A fitted model's guesses for known or invented materials (not simulated directly)

OsSrTi2 (space group No. 123), (001) surface plane / an ML model of the study of adsorption in HSE06+D4 (starting from r2SCAN's structures) / E_ads(O) from HSE06+D4: -2.42 eV
AuMo3 (space group No. 129), (001) surface plane / ML-RPBE / *OH adsorption energy ΔE from RPBE: 0.88 eV